Estimated by a model fitted to DFT

Calculations on Al on Ga's site next to As on Ga's site in zinc-blende GaAs with ML-predicted HSE06 yield a E_B (neutral) of 0.08 eV.